Surrogate-model predictions for real and hypothetical materials (not first-principles results).

We ran ML-r2SCAN on NaTcSe(PSe4) (C2221) and found that its hole mass is 2.64 m_e. We ran ML-HSE06 on amorphous Ge12Si12Te76 (remark: a learned potential made the glass) and found that its predicted gap without tail states is 1.38 eV. When MgAl6O10 (Cm) is calculated with ML-r2SCAN, the mean linear thermal expansion at 300 K is 4.6 ppm/K. We ran ML-r²SCAN+rVV10 on I4/mmm CaO2(001) on P2/c LuTaO4(010) (remark: this method failed a lab check) and found that its work of separation is 0.62 J/m². When the (013) facet of AlWSi (Pnma) is calculated with ML-r2SCAN, the surface energy is 1.96 J/m2. When NaLuTi2Se6 (Pmn21) is calculated with ML-r2SCAN, the bulk modulus is 35.4 GPa. When ordered RbIn0.5Ga0.5F3 (Fm-3m) is calculated with ML-r2SCAN, the bulk modulus is 45.1 GPa. When a-Te-Si-Ge-Ga (18 at.% Si, 15 at.% Ge and 4 at.% Ga, balance Te) is calculated with ML-r²SCAN+rVV10 (remark: a learned potential made the glass), the formation energy is 0.01 eV/atom. When the (112) facet of La8As3P4 (C2/m) is calculated with an ML model of the study of adsorption in HSE06 (starting from r²SCAN+rVV10's structures), the adsorption energy of S by HSE06 is -2.64 eV. When Sc9Al2Ni6Ir5 (P-6m2) is calculated with ML-r2SCAN, the plasma frequency is 2.53 eV. When the (110) facet of NiSiTeO6 (P42nm) is calculated with ML-r²SCAN+U, the surface energy is 1.24 J/m2. We ran ML-r²SCAN, quasi-harmonic to first order on Al12O15N2 (R32) and found that its mean linear thermal expansion at 300 K by r2SCAN is 5.0 10⁻⁶/K.